ML estimates (not calculations):

Task: estimate the ML-r2SCAN+rVV10 result for amorphous Te0.59Se0.22In0.19 (remark: a learned potential made the glass).
Answer: density 5.62 g/cm³

Q: What does ML-r2SCAN give for the ScGa–Si (110) interface, with S segregation?
A: The interface energy E_int is -0.36 J m-2.